Estimated by a model fitted to DFT

| Crystal | Method | Work of separation per unit area [J/m^2] |
|---|---|---|
| P6/mmm SrAg5(11-21) on P4/mbm Ta3B2(100) | ML-predicted r2SCAN+rVV10 | 2.5 |